Estimated by a model fitted to DFT

Pd2B(110) grown on Ag3PS4(100) was studied in ML-estimated r2SCAN+rVV10 (remark: this method failed a lab check: work of separation), where its work of separation equals 1.49 J/m². Ac(100) grown on Cr5B3(112) was studied in ML-estimated r2SCAN+rVV10, where its work of separation equals 2.99 J/m². YSi(001) grown on LuS(100) was studied in ML-estimated r2SCAN+rVV10, where its work of separation equals 1.16 J/m². B-type pentoxide-type Nb2O5(100) covered by Ni(111) was studied in ML-estimated r2SCAN+rVV10 (remark: this method failed a lab check: a work of adhesion's change between two substrates), where its work of separation equals 1.33 J/m². Within ML-estimated r2SCAN+rVV10, F-43m BN(110) on C2/c LuNbO4(010) is found to have a work of separation of 1.72 J/m². Within ML-estimated r2SCAN+rVV10, V2GaC(0001) grown on MgPd(110) is found to have a work of separation of 3.56 J/m². Fm-3m Au(111) on Fm-3m PtSn2(111) was studied in ML-estimated r2SCAN+rVV10, where its work of separation equals 1.71 J/m². TmIn3(110) grown on ZnSe(110) was studied in ML-estimated r2SCAN+rVV10 (remark: this method failed a lab check: work of separation), where its work of separation equals 1.02 J/m². Within ML-estimated r2SCAN+rVV10, P21/c Pt5Se4(001) on P6/mmm ZrB2(10-11) is found to have a work of separation of 2.39 J/m². C2/m CuAl(11-2) on P4/mbm Mo3B2(201) was studied in ML-estimated r2SCAN+rVV10, where its work of separation equals 4.09 J/m². hexagonal CdS(10-10) grown on Ac2O3(0001) was studied in ML-estimated r2SCAN+rVV10, where its work of separation equals 1.12 J/m². Within ML-estimated r2SCAN+rVV10, Mo2N(100) grown on B(10-11) (remark: this method failed a lab check: work of separation) is found to have a work of separation of 3.43 J/m². Within ML-estimated r2SCAN+rVV10, rhombohedral trifluoride-type AlF3(01−12) covered by Cd(0001) (remark: this method failed a lab check: a work of adhesion's change between two substrates) is found to have a work of separation of 0.26 J/m². R-3c Ti2O3(11-20) on Cmcm YSi(010) was studied in ML-estimated r2SCAN+rVV10, where its work of separation equals 1.48 J/m². Nd(0001) grown on Ba2In2O5(100) was studied in ML-estimated r2SCAN+rVV10 (remark: this method failed a lab check: work of separation), where its work of separation equals 3.69 J/m². Within ML-estimated r2SCAN+rVV10, Pd3Te2(010) grown on Cr3C(010) is found to have a work of separation of 3.64 J/m².